Output of a DFT surrogate for known or invented materials:

Q: What does ML-r2SCAN meta-GGA give for Be2Si2As3P [#5]?
A: The frequency of the strongest IR mode is 532 cm^-1.

Task: estimate the ML-r2SCAN meta-GGA result for Ca4P6ON12 [#217].
Answer: highest piezoelectric d constant for shear deformation 14.9 pC/N

Task: estimate the ML-r2SCAN meta-GGA result for Zn3In6NiRu2 [#65].
Answer: average volume per atom 18.6 Å^3/atom

Q: What does ML-r2SCAN meta-GGA give for Zr3Ni7Si4 [#12]?
A: The interband part of Im ε(ω) at a photon energy of 2 eV is 21.7.

Q: What does ML-HSE06 with spin–orbit coupling give for GaAs0.0625Sb0.9375/Al0.625Ga0.375As0.5625Sb0.4375 on In0.375Al0.625As(001)?
A: The estimated bandgap of GaAs0.0625Sb0.9375 is 0.63 eV.

Q: What does ML-r2SCAN meta-GGA give for LiMgS3 [#62]?
A: The energy separation to the next conduction band is 0.05 eV.

Task: estimate the ML-r2SCAN meta-GGA result for Sr2Bi8Al [#12].
Answer: small-sphere absorption in water over the 700–1350 nm range 3.66 μm²/μm³

Q: What does ML-r2SCAN meta-GGA give for La2Mn6Cu21IrPd [#38]?
A: The formation energy with SOC is -0.11 eV atom⁻¹.

Q: What does ML-r2SCAN meta-GGA give for SrLa2Al2O7 [#139] (at 300 K)?
A: The 50% thermal conductivity accumulation frequency is 83.5 cm^-1.

Q: What does ML-r2SCAN meta-GGA give for TiAgZn4 [#123]?
A: The reflectivity at 633 nm is 56.5 %.

Q: What does ML-r²SCAN+rVV10 give for R-3m Bi(0001) on Fddd TiSi2(111), fit 4?
A: The contact potential difference Φ(Bi) − Φ(TiSi2) is -0.50 eV.

Task: estimate the ML-r²SCAN+U shifted to the HSE06 gap result for Li2CaSiO4 (lithium calcium silicate) [#121].
Answer: long-wavelength Δn 0.0091